Surrogate-model predictions

## Cu$_2$GeTe$_3$(010)/HfH$_2$(101) interface
surrogate r²SCAN+rVV10 results
work of separation: 1.28 J/m²

## Fe$_3$C(010)/ScPt(110) interface
surrogate r²SCAN+rVV10 results
work of separation: 3.35 J/m²

## YH$_2$(111)/Mg$_2$Sn(111) interface
surrogate r²SCAN+rVV10 results
remark: this method failed a lab check: work of separation
work of separation: 0.89 J/m²

## Cd(0001)/KI(110) interface
surrogate r²SCAN+rVV10 results
remark: this method failed a lab check: work of separation
work of separation: 0.28 J/m²

## P-31m Ta2N(0001) on P6/mmm ScB2(0001)
surrogate r²SCAN+rVV10 results
work of separation: 9.29 J/m²

## HfIr$_3$(110)/Ca$_3$SnO(110) interface
surrogate r²SCAN+rVV10 results
remark: this method failed a lab check: work of separation
work of separation: 2.62 J/m²

## YZn(100)/Cu$_2$CdGeSe$_4$(001) interface
surrogate r²SCAN+rVV10 results
remark: this method failed a lab check: work of separation
work of separation: 2.73 J/m²

## P4/mmm MnIr(110) on P21/m Pt6Si5(001)
surrogate r²SCAN+rVV10 results
work of separation: 3.96 J/m²

## TiTe$_2$(0001)/Pt$_2$B(0001) interface
surrogate r²SCAN+rVV10 results
work of separation: 1.45 J/m²

## TbAs(100)/PbZrO$_3$(100) interface
surrogate r²SCAN+rVV10 results
remark: this method failed a lab check: work of separation
work of separation: 0.78 J/m²

## ScGe(001)/RbDyS$_2$(0001) interface
surrogate r²SCAN+rVV10 results
remark: this method failed a lab check: work of separation
work of separation: 0.25 J/m²

## W$_5$Si$_3$(110)/SrZn$_2$As$_2$(10$\bar{1}$1) interface
surrogate r²SCAN+rVV10 results
remark: this method failed a lab check: work of separation
work of separation: 1.74 J/m²

## PdSi(011)/Cd$_2$GeAs$_4$(001) interface
surrogate r²SCAN+rVV10 results
remark: this method failed a lab check: work of separation
work of separation: 1.15 J/m²

## Fm-3m Pt(111) on P63/mmc GaS(0001)
surrogate r²SCAN+rVV10 results
remark: this method failed a lab check: work of separation
work of separation: 0.8 J/m²

## I4/mmm SrGa4(112) on P-31m Ta2N(0001)
surrogate r²SCAN+rVV10 results
work of separation: 3.14 J/m²

## NbSi$_2$(10$\bar{1}$0)/Pt(110) interface
surrogate r²SCAN+rVV10 results
work of separation: 5.61 J/m²

## PbTe(110)/Cu$_2$CdSnTe$_4$(101) interface
surrogate r²SCAN+rVV10 results
work of separation: 0.59 J/m²

## Mg(0001)/Ni$_3$S$_2$(10$\bar{1}$1) interface
surrogate r²SCAN+rVV10 results
work of separation: 1.58 J/m²

## Fm-3m DyH2(111) on P6/mmm MgB2(10-10)
surrogate r²SCAN+rVV10 results
work of separation: 3.18 J/m²

## B$_{13}$C$_2$(0001)/TaO$_2$(101) interface
surrogate r²SCAN+rVV10 results
work of separation: 3.63 J/m²

## Na(100)/Li$_3$NbO$_4$(100) interface
surrogate r²SCAN+rVV10 results
remark: this method failed a lab check: work of separation
work of separation: 0.47 J/m²

## Sr(111) bonded to Ta$_2$Si(101)
surrogate r²SCAN+rVV10 results
remark: this method has passed no lab check, and failed one on pairs that react
work of separation: 1.78 J/m²

## TcP$_3$(100)/4H SiC(0001)B interface
surrogate r²SCAN+rVV10 results
work of separation: 3.63 J/m²

## LaCu$_2$(10$\bar{1}$1)/Sr$_3$Ti$_2$O$_7$(001) interface
surrogate r²SCAN+rVV10 results
remark: this method failed a lab check: work of separation
work of separation: 1.23 J/m²

## Ir(110)/PbS(111) interface
surrogate r²SCAN+rVV10 results
remark: this method failed a lab check: work of separation
work of separation: 1.56 J/m²

## ScPt(110)/Cu(100) interface
surrogate r²SCAN+rVV10 results
work of separation: 2.91 J/m²

## P4/mmm FePt(100) on R-3m RbYS2(10-14)
surrogate r²SCAN+rVV10 results
remark: this method failed a lab check: work of separation
work of separation: 1.17 J/m²

## P4mm PbTiO3(100) on R-3m KErS2(0001)
surrogate r²SCAN+rVV10 results
work of separation: 0.48 J/m²

## Fm-3m HoN(100) on R-3c NdAlO3(01-12)
surrogate r²SCAN+rVV10 results
work of separation: 1.22 J/m²

## P6/mmm ScB2(0001) on P4/mbm V3B2(201)
surrogate r²SCAN+rVV10 results
work of separation: 6.12 J/m²

## LaRh$_2$(111)/ScPt$_3$(100) interface
surrogate r²SCAN+rVV10 results
work of separation: 3.45 J/m²

## I41/amd HfSiO4(100) on F-43m CdSe(110)
surrogate r²SCAN+rVV10 results
work of separation: 0.82 J/m²